Surrogate-model predictions

At the ML-hybrid DFT (HSE06) level, O-site F next to Al-site Ge in theta-alumina in C2/m, No. 12 shows an E<sub>b</sub> (neutral defects, isolated defects minus complex) of 3.29 eV.
At the ML-hybrid DFT (HSE06) level, the N vacancy next to an interstitial Na atom in hexagonal gallium nitride shows an E<sub>b</sub> (V<sub>N</sub> (q = +1) + Na<sub>i</sub> (q = +1) -> (V<sub>N</sub>-Na<sub>i</sub>) (q = +2), isolated defects minus complex) of -0.14 eV.
At the ML-predicted hybrid DFT (HSE06) level, Si-vacancy-assisted migration of Si-site Ti in diamond-cubic silicon (q = +1) shows a migration barrier of 1.92 eV.
At the estimated hybrid DFT (HSE06) level, Hf-site Ta next to an interstitial Na atom in baddeleyite-type hafnium oxide (remark: shallow levels aren't counted) shows a charge-state transition level (1+/0) referenced to the VBM of 4.81 eV.
According to estimated DFT (r2SCAN), Zr<sub>i</sub> migration in 3C-silicon carbide (q = 0) has a migration barrier of 1.86 eV.
At the ML-estimated hybrid DFT (HSE06) level, C<sub>i</sub> migration in α-quartz silica (q = -2) shows a migration barrier of 2.18 eV.
According to ML-predicted hybrid DFT (HSE06), O-site S next to Zr-site Ti in baddeleyite (zirconia) (remark: shallow levels aren't counted) has a charge-state transition level (6+/4+) referenced to the VBM of 0.86 eV.